Estimates for ideal, clean interfaces

P-421m BaTe3(100) covered by P63/mmc Co(0001) by ML-r2SCAN+rVV10 (remark: this method failed a lab check: work of separation) -> work of separation 1.8 J/m²
R-3c Fe2O3(0001) on R-3c InF3(0001) by ML-r2SCAN+rVV10 -> work of separation 1.1 J/m²
P63mc MoN(11-20) covered by P63/mmc Ti3Al(0001) by ML-r2SCAN+rVV10 -> work of separation 5.4 J/m²
film of Al(001) on YVO4(110) by ML-r2SCAN+rVV10 (remark: this method failed a lab check: a work of adhesion's change between two substrates) -> work of separation 0.9 J/m²
P63/mmc Ti2AlC(0001) on Pm-3m YMg(100) by ML-r2SCAN+rVV10 -> work of separation 2.7 J/m²
F-43m BeSe(111)A covered by Fm-3m SrF2(111) by ML-r2SCAN+rVV10 -> work of separation 0.9 J/m²
Fd-3m Ge(111) covered by I4/mmm VNi3(101) by ML-r2SCAN+rVV10 (remark: this method failed a lab check: work of separation) -> work of separation 3.6 J/m²
Fm-3m HfC(100) covered by Fm-3m LaSe(100) by ML-r2SCAN+rVV10 -> work of separation 1.2 J/m²
film of Mo(110) on Bi2O3(−101) by ML-r2SCAN+rVV10 (remark: this method failed a lab check: a work of adhesion's change between two substrates) -> work of separation 2.1 J/m²
Fm-3m CsF(100) covered by Pm-3m RuAl(110) by ML-r2SCAN+rVV10 (remark: this method failed a lab check: work of separation) -> work of separation 0.5 J/m²
Cmcm LaRh(010) covered by Pnma Ru2Si(001) by ML-r2SCAN+rVV10 -> work of separation 3 J/m²
P4/mmm MnPt(110) on Pnma Ni2Si(001) by ML-r2SCAN+rVV10 -> work of separation 3.7 J/m²